The material of interest, Tl22Pt3, has an ML-estimated formation enthalpy of -0.06 eV per atom.

The material of interest, Cu3Te2, has an ML-estimated formation enthalpy of -0.15 eV per atom.

The material of interest, tetragonal CuCa (space group #129), has an ML-estimated formation enthalpy of -0.14 eV per atom.